Rough figures, taken from calculations and perturbed at random.

If approximate HSE06+SOC is used for sample 2 of the contact of amorphous Mo₀.₃₃Si₀.₆₇ on silicon with Si replaced by Sn at plane 5, site 1 (4 Si neighbours), the resulting segregation energy from the bulk is 0.28 eV.
The approximate HSE06+SOC result for the segregation energy from the bulk of Si₀.₅Ge₀.₅ contacted by an amorphous Ti₀.₃₃(Si,Ge)0.67 film containing arsenic on germanium site 5 (adjacent to 5 Ti, 1 Ge and 1 Si, sample 2) is about -1.20 eV.
The entry for the Al-for-Ge substitution at site 3 in plane 1 of the a-Ti₀.₃₃(Si,Ge)0.67-on-Si₀.₅Ge₀.₅ contact (coordination 2 Ti + 1 Ge + 2 Si, sample 3) records the approximate r2SCAN (Ansatz, unrelaxed) segregation energy from the bulk as about -0.18 eV.
Using approximate HSE06 (VASP, unrelaxed, k points: 2), we find that the segregation energy from the bulk for Ga for Ge in plane 1 (site 4, with 3 Ti, 2 Ge and 1 Si as neighbours) at a contact of amorphous Ti0.50(Si,Ge)0.50 on Si0.5Ge0.5, sample 9 is about -0.83 eV.
Within approximate HSE06+SOC, the segregation energy from the bulk for the In-doped a-Ti₀.₅₀Si₀.₅₀/Si contact (wide sample 6, dopant on Si site 10 in the film, next to 5 Ti + 3 Si) comes to -1.1 eV.
Going by approximate r2SCAN (VASP, unrelaxed, k points: 4, spin orbit: False), the segregation energy from the bulk for Sb for Ge in plane 3 (site 4, with 4 Si as neighbours) at a contact of amorphous Ni0.50(Si,Ge)0.50 on Si0.5Ge0.5, sample 2 should be about -0.61 eV.
Property: segregation energy from the bulk; system: sample 1 of the contact of amorphous Ni₀.₅₀Si₀.₅₀ on silicon with Si replaced by Sb at plane 4, site 1 (4 Si neighbours); approximate HSE06+SOC value: about -0.6 eV.
